Compound & Symmetry & Method & Width of the largest phonon bandgap [cm^-1] \\
\hline
SrIr$_2$Ge$_2$ & I4/mmm, #139 & ML-DFT-r2SCAN & 33 \\
Ta9MoO25 & C2 & ML-r²SCAN+U & 52 \\
Ga$_4$SbP$_3$ & C222, #21 & ML-DFT-r2SCAN & 42 \\
AuMgInTe$_3$ & Cm, #8 & ML-r²SCAN+rVV10 & 47 \\
Ba$_2$CrPtO$_6$ & Cm, #8 & ML-r²SCAN+U & 57 \\
Sr$_2$Nb$_2$InF$_{17}$ & Pnma, #62 & ML-DFT-r2SCAN & 51 \\
BaLaScO$_4$ & P2$_1$2$_1$2$_1$, #19 & ML-DFT-r2SCAN & 31 \\
magnesium germanium nitride & R3, #146 & ML-DFT-r2SCAN & 52 \\
BiSbSe$_4$ & C2/m, #12 & ML-r²SCAN+rVV10 & 0 \\
BeGaPO & P6$_3$mc, #186 & ML-DFT-r2SCAN & 97 \\
CdMnTe$_2$ & P$\bar{4}$m2, #115 & ML-r²SCAN+rVV10 & 19 \\
C$_{16}$H$_{30}$NiO$_6$ & P$\bar{1}$, #2 & ML-r²SCAN+rVV10 & 1213 \\
Ca$_2$RuIrO$_6$ & R$\bar{3}$m, #166 & ML-DFT-r2SCAN & 28 \\
Rb$_3$Ce$_2$YS$_6$ & C2/m, #12 & ML-r²SCAN+rVV10 & 13 \\
Cr$_2$TiF$_6$ & Pnnm, #58 & ML-DFT-r2SCAN & 8 \\
GaRhO$_3$ & Pnma, #62 & ML-DFT-r2SCAN & 13 \\
strontium fluorotitanate & P$\bar{1}$, #2 & ML-DFT-r2SCAN & 56 \\
Be$_2$MnGe$_3$S$_8$ & R$\bar{3}$m, #166 & ML-DFT-r2SCAN & 57 \\
Sr$_3$SeS$_2$ & P$\bar{3}$m1, #164 & ML-r²SCAN+rVV10 & 2 \\
Sc$_2$AlCd$_3$Pt$_2$Au & Ima2, #46 & ML-DFT-r2SCAN & 30 \\
TeO$_7$ & P2$_1$/c, #14 & ML-r²SCAN+rVV10 & 445 \\
ThMg$_2$ & P6/mmm, #191 & ML-DFT-r2SCAN & 25 \\
AuC12F23 & P1 & ML-DFT-r2SCAN & 217 \\
ZnAl2Se4 & C2/m & ML-DFT-r2SCAN & 30 \\
TaBaF7 & P21/m, #11 & ML-DFT-r2SCAN & 58 \\
Y$_2$VTe$_4$ & C2/m, #12 & ML-DFT-r2SCAN & 6 \\
Rb2MnF6 & P63mc & ML-r²SCAN+U & 181 \\
SrZrRh$_2$O$_6$ & Cmmm, #65 & ML-r²SCAN+U & 10 \\
Sc6S & P-1 & ML-DFT-r2SCAN & 10 \\
YZn$_2$Ge$_2$ & I4/mmm, #139 & ML-DFT-r2SCAN & 10 \\
SmZn$_3$W$_2$N$_7$ & Pmn2$_1$, #31 & ML-DFT-r2SCAN & 142 \\
Y4MnO8 & C2/m, #12 & ML-r²SCAN+U & 0 \\